# ML estimates for known or invented materials (not simulated directly)

Calculations on melt-quenched amorphous Mg$_{0.38}$Ta$_{0.3}$Ti$_{0.24}$Sc$_{0.08}$O$_{1.73}$ with ML-r2SCAN+rVV10 (remark: a learned potential made the glass) yield an energy of formation ΔE$_{f}$ of -3.16 eV/atom.